Approximate values from a learned model for known or invented materials (not simulated directly)

Crystal, Symmetry, Method, Result
tetragonal Ti4Ta3, "I4/mmm, No. 139", ML-r2SCAN meta-GGA, mean sound speed 2.36 km/s
La4Ag3Ga, R-3m, ML-r2SCAN meta-GGA, interband ε2 (2 eV) 16.3
monoclinic Au18SnAgZn2Al2Mg6, "P21/m, No. 11", ML-r2SCAN meta-GGA, interband ε2 (1.5 eV) 25.2
tetragonal BaAu2O4(112) on Zr3SiO8(001) [I-42m], -, ML-r2SCAN+rVV10, shortest distance across 1.95 Å
tetragonal InPt2Hf2, "P4/mbm, No. 127", ML-r2SCAN meta-GGA, mean sound speed 2.36 km/s
Ag4InGa2, P1, ML-r2SCAN meta-GGA, cohesive energy 2.77 eV/atom
orthorhombic Ir2SrP4, "Fddd, No. 70", ML-r2SCAN meta-GGA, lowest plasmon 18.3 eV
tetragonal Bi28Fe2Al12Y35, "P4/mmm, No. 123", ML-r2SCAN meta-GGA, spin polarisation at Fermi level -8 %